Machine-learning estimates, not calculations

Compound & Functional & Remark & Result \\
\hline
film of LaNi2 (100) (Fd-3m) on Ag (100) (Fm-3m) & ML-predicted r²SCAN+rVV10 & - & separation work 2.14 J/m² \\
film of Ra (100) (Im-3m) on TaGe2 (10-11) (P6_222) & ML-predicted r²SCAN+rVV10 & - & separation work 1.81 J/m² \\
film of LaPd3 (110) (Pm-3m) on LuPd (110) (Pm-3m) & ML-predicted r²SCAN+rVV10 & - & separation work 3.39 J/m² \\
C2/m Hf2Te(100) on Fd-3m Ca2Nb2O7(110) & ML-predicted r²SCAN+rVV10 & this method failed a lab check: work of separation & separation work 1.25 J/m² \\
film of Pd3S (110) (Cmcm) on Li2S (110) (Fm-3m) & ML-predicted r²SCAN+rVV10 & this method failed a lab check: work of separation & separation work 1.1 J/m² \\
Ru(0001) on Ti2N(111) (anti-rutile structure) & ML-predicted r²SCAN+rVV10 & this method has passed no lab check, and failed one on pairs that react & ideal work of separation (W_sep) 4.02 J/m² \\
film of SrBiO3 (010) (P2_1/c) on ScNiSb (110) (F-43m) & ML-predicted r²SCAN+rVV10 & - & separation work 2.99 J/m² \\
film of Cs2PtCl6 (111) (Fm-3m) on HfS2 (0001) (P-3m1) & ML-predicted r²SCAN+rVV10 & - & separation work 0.21 J/m² \\
Fm-3m MgO(100) on Pa-3 PtP2(100) & ML-predicted r²SCAN+rVV10 & - & separation work 0.63 J/m² \\
film of CoGe (100) (C2/m) on VB2 (10-12) (P6/mmm) & ML-predicted r²SCAN+rVV10 & - & separation work 3.6 J/m² \\
I4/mcm Ta5Si3(110) on Pm-3m Sr3SnO(100) & ML-predicted r²SCAN+rVV10 & - & separation work 1.97 J/m² \\
Ni (001)–ZnTiO3 (0001) interface & ML-predicted r²SCAN+rVV10 & this method failed a lab check: a work of adhesion's change between two substrates & ideal work of separation (W_sep) 1.36 J/m² \\
film of PtSi (011) (Pnma) on Ti2GaN (0001) (P6_3/mmc) & ML-predicted r²SCAN+rVV10 & - & separation work 4.11 J/m² \\
film of NiSb2 (101) (Pnnm) on WC (10-10) (P-6m2) & ML-predicted r²SCAN+rVV10 & - & separation work 2.07 J/m² \\
Fm-3m Rh(110) on I4/mcm TlInSe2(100) & ML-predicted r²SCAN+rVV10 & this method failed a lab check: work of separation & separation work 1.8 J/m² \\
film of Ti6Ge5 (010) (Ibam) on Nb3Au (100) (Pm-3n) & ML-predicted r²SCAN+rVV10 & - & separation work 3.48 J/m² \\